Estimates, from a fitted model

For each compound: ML-estimated mean atomic volume [Å³]; ML-estimated incompressibility [GPa]; ML-estimated formation enthalpy [eV/atom]; ML-estimated Debye temperature [kelvins]; ML-estimated melting point [K]
CsHg(PO3)Cl2, 22.2 21.0 -1.86 160 720
Al₃Ba₃NbO₁₄Si₂, 13.93 100 -3.33 470 1800
As₂K₂Se₅, 29.8 14.9 -0.60 160 670
B2Ga3Hf, 13.32 143 -0.40 400 1400
As₄Cr₂S₁₃, 22.4 18.0 -0.30 230 750
AuKO₁₄Se₄, 15.16 23.3 -0.76 230 600
K₂Li₄O₄Zn, 12.00 60 -1.87 490 1200
NaH3S2O6, 11.41 22.3 -1.31 340 490
HgH4NF3, 10.21 28.2 -1.14 220 470
BiFeO₅Sr₂, 15.24 92 -2.27 330 1600
Se₈GaI₈S₄H₈C₁₆ (No. 15), 21.2 10.9 0.14 150 550
NaLaP4O12, 13.16 64 -2.79 440 1200
Sr₂Fe₀.₃₃Co₀.₆₇TeO₆, 12.56 141 -2.28 410 1700
CdH5C3SN3O, 12.14 13.8 -0.20 240 530
Mn₀.₉₇W₀.₀₃As, 17.03 36.7 -0.30 290 1200
C₄FI₉NO₃P, 30.2 9.3 -0.36 120 440
CsMn4Sb4O6F9, 16.11 51 -2.30 280 1000
B₂O₁₃V₄, 12.90 35.7 -2.38 410 940
GaH₉O₃P₃Te₃, 16.37 13.4 -0.55 210 530
Al₀.₈₅In₀.₁₅P, 21.2 84 -0.72 470 2000
Ba₂Mg₁₆Pd, 26.0 34.1 -0.12 300 870
BaCo₂H₃O₉P₃, 12.13 52 -2.00 390 1100
C₄FeNa₂O₄, 14.83 38.1 -1.03 350 910
AlTlO3, 10.79 202 -2.08 450 1600
Gd₀.₅₉Pr₀.₄₁, 33.6 33.3 -0.08 160 1300
RbBaFeF6 (P21/c), 16.41 36.0 -3.23 260 1000
LaAl₀.₆Fe₀.₄O₃, 11.53 183 -3.34 520 2100
BaCr4W16O56 (C2/m), 13.90 84 -2.22 360 1400
Cs₂O₁₆Te₂W₃, 15.20 75 -1.90 300 1300
FeSbAu, 18.24 99 -0.04 210 1100
Co₂LaPd₃, 16.70 129 -0.40 280 1500
Ba₂Cu₂GaLaO₇, 14.10 105 -2.38 380 1700